Estimates from a network trained on simulations for materials that may not exist (not simulated directly):

According to ML-HSE06 + spin-orbit coupling, In0.5Ga0.5P/Al0.5Ga0.5As0.375Sb0.625 on GaAs(110) (remark: this method failed a lab check) has a CBO (Al0.5Ga0.5As0.375Sb0.625 − In0.5Ga0.5P) of -0.10 eV. At the ML-r2SCAN with HSE06 band edges level, Cu on Zn's site in CdZnS2 (P-4m2) (remark: further charges may be stable) shows a trap level E_t − E_v (+1/0) of 0.25 eV. According to an ML model of a learned potential, S0.42As0.38Ga0.13Se0.07 glass has a mass density (ρ) of 3.60 g cm⁻³. At the ML-r2SCAN+rVV10 with HSE06 band edges level, hafnium diselenide monolayer/tin (100) (remark: this method failed a lab check) shows a φ_Bn of 0.23 eV. At the ML-r2SCAN+U level, Cr4Bi3As3S10O10 (P-1) shows a shear modulus μ of 26.1 GPa. At the ML-r2SCAN level, the amorphous SiO2/HfO2 interface modified by an oxide layer of 75 at.% Sr and 25 at.% Al on a cation basis (remark: a learned potential made the glass; this method failed a lab check; the HfO2 is largely crystalline) shows a threshold voltage shift ΔV_th of -0.889 V. At the ML-r2SCAN level, Al3Ga2B3N8 (Pmm2) shows an effective mass of electrons of 0.46 m₀. At the ML-r2SCAN+rVV10 level, YHf2V2Se4S4 (P21/c) shows a B_0 of 57 GPa. At the ML-r2SCAN+rVV10 level, hafnium scandium lanthanum aluminum oxynitride glass (Sc/(Hf+Sc+La+Al) = 0.36, La/(Hf+Sc+La+Al) = 0.14, Al/(Hf+Sc+La+Al) = 0.11, N/(N+O) = 0.36) (remark: a learned potential made the glass) shows a formation energy per atom (E_form) of -2.95 eV/atom. According to ML-r2SCAN, the MgHfPtZn(311) surface (F-43m) has an E_vac − E_VBM of 3.91 eV. At the ML-r2SCAN+rVV10 level, Ba3SrCa2Te6 (C2/m) shows a shear modulus μ of 21.5 GPa. According to an ML model of a dielectric-dependent hybrid + spin-orbit coupling, the lead zirconate–PbHf0.5Ti0.5O3 heterointerface on a (001) BaSnO3 substrate (remark: this method failed a lab check) has a CBO (PbHf0.5Ti0.5O3 − PbZrO3) of -0.18 eV.